Estimated by a model fitted to DFT

TaN(10-10) [P-6m2] on top of Zn<sub>2</sub>V<sub>2</sub>O<sub>7</sub>(110) was studied in ML-r2SCAN+rVV10 (remark: this method failed a lab check: work of separation), where its work of separation W<sub>sep</sub> equals 0.82 J/m2.
Within ML-r2SCAN+rVV10, Ta<sub>2</sub>Si(112) on top of CdCN<sub>2</sub>(01-12) (remark: this method failed a lab check: work of separation) is found to have a work of separation W<sub>sep</sub> of 2.09 J/m2.
Within ML-r2SCAN+rVV10, CaAgAs(10-10) on top of SrAgP(10-12) is found to have a work of separation W<sub>sep</sub> of 1.36 J/m2.
P6/mmm LaZn5(11-21) on P63/mmc MnSb(10-10) was studied in ML-r2SCAN+rVV10, where its work of separation W<sub>sep</sub> equals 1.72 J/m2.
Within ML-r2SCAN+rVV10, Ti<sub>2</sub>N(110) on top of Rh(111) is found to have a work of separation W<sub>sep</sub> of 5.3 J/m2.
Within ML-r2SCAN+rVV10, P63/mmc TaS2(0001) on I4/mmm La2BiO2(103) is found to have a work of separation W<sub>sep</sub> of 1.21 J/m2.
Zr(10-11) on top of WSi<sub>2</sub>(001) was studied in ML-r2SCAN+rVV10, where its work of separation W<sub>sep</sub> equals 4.28 J/m2.
Within ML-r2SCAN+rVV10, Pa-3 MgTe2(100) on P21/m Zn3Mo2O9(10-2) is found to have a work of separation W<sub>sep</sub> of 0.58 J/m2.
Fm-3m PaAs(100) on I-42m Cu2ZnGeSe4(001) was studied in ML-r2SCAN+rVV10 (remark: this method failed a lab check: work of separation), where its work of separation W<sub>sep</sub> equals 1.38 J/m2.
Within ML-r2SCAN+rVV10, Pd<sub>2</sub>Si(0001) on top of Nb<sub>3</sub>Sn(111) is found to have a work of separation W<sub>sep</sub> of 3.8 J/m2.
Within ML-r2SCAN+rVV10, Cu<sub>3</sub>Al(100) on top of LuIr<sub>2</sub>(111) is found to have a work of separation W<sub>sep</sub> of 4.04 J/m2.
Within ML-r2SCAN+rVV10, Si(110) on top of tetragonal BaTiO<sub>3</sub>(100) is found to have a work of separation W<sub>sep</sub> of 1.48 J/m2.